A fitted model's guesses:

When Ho3Pt4 (R-3) is calculated with ML-DFT (r2SCAN), the intraband plasma frequency is 3.05 eV.
When rhombohedral Sr3GeIr9W3 (R-3m, #166) is calculated with ML-r2SCAN, from the Fermi surface, the average plasma frequency ω_p is 2.70 eV.